compound & space group & functional & Poisson ratio \\
\hline
Ca2O(SO4) & C2/m & ML-r2SCAN & 0.300 \\